Values estimated by a neural network (not first-principles results):

Within ML-r²SCAN, amorphous Mo43B33W24 (remark: a learned potential made the glass; the modulus is about 15% above a fully relaxed glass's) is found to have a Young's modulus of 265 GPa.